formula; space group; case; method; remark; result
Mg3ZrSb; P21/m; -; ML-r²SCAN; -; estimated E_gap 0.0 eV
Zn2GeSiP4; I-4; Li on Zn's site; ML-DD-RSH-CAM; further charges may be stable; transition level ε(0/-) measured from the VBM 0.0 eV
SiTe3; P2_1/c; -; ML-r²SCAN+rVV10; -; estimated E_gap 0.9 eV
InAs/In0.125Al0.875As0.4375Sb0.5625 on In0.125Al0.875Sb(001); -; -; ML-HSE06+SOC; this method failed a lab check; ΔEc (In0.125Al0.875As0.4375Sb0.5625 relative to InAs) 1.2 eV
ScReC2; P63/mmc; (10-10) surface; ML-r²SCAN; -; work function 3.7 eV
Ca3NiAu; Fd-3m; -; ML-r²SCAN; -; unscreened plasma frequency 2.7 eV
magnesium diarsenate (Mg2As2O7); C2/c; neutral vacant O site, O-rich; ML-r²SCAN; -; E_f 2.2 eV
BaHo2Te4; Pnma; -; ML-r²SCAN+rVV10; -; average electron effective mass 0.4 m0
La5Cu4Ag; P4/mmm; -; ML-r²SCAN; -; enthalpy of formation -0.1 eV/atom
gallium orthotantalate (GaTaO4); C2/m; Ca at the Ta position; ML-DD-RSH-CAM; further charges may be stable; transition level ε(0/-) measured from the VBM 2.6 eV
Mg(0001) on Al2O3(01−12) (corundum structure); -; -; ML-r²SCAN+rVV10; this method failed a lab check; reversible work per unit area to separate the interface into two free surfaces 0.9 J/m^2
amorphous Sb81Ti19 oxynitride with 22% N; -; -; ML-r²SCAN; a learned potential made the glass; estimated gap with tail states 2.0 eV
Zr3Si2 on GaN(10-10); -; -; ML-r²SCAN; -; areal energy density of the interface 0.6 J/m^2
zirconium oxydifluoride (ZrOF2); Pca2_1; O self-interstitial; ML-DD-RSH-CAM; further charges may be stable; transition level ε(+/0) measured from the VBM 2.8 eV
a-N0.81La0.1Mg0.09; -; -; ML-r²SCAN; a learned potential made the glass; density 4.2 g/cm^3
TiCr2/InAlAs2(001) interface; -; -; ML-r²SCAN with HSE06 band edges; this method failed a lab check; barrier height ΦBn 0.6 eV